Estimates, from a fitted model

The ML-estimated bulk modulus of GeP₄Ir₂WO₁₈ at room temperature is 59 GPa.
The ML-estimated bulk modulus of Y2(CuCo)5 at room temperature is 130 GPa.
The ML-estimated bulk modulus of cesium ozonide at room temperature is 16 GPa.
The ML-estimated bulk modulus of AgCo at room temperature is 120 GPa.
The ML-estimated bulk modulus of TaLi at room temperature is 46 GPa.
The ML-estimated bulk modulus of Nb₇BiO₁₉ at room temperature is 160 GPa.
The ML-estimated bulk modulus of Pr₃YbO [Pm3̄m, cubic] at room temperature is 52 GPa.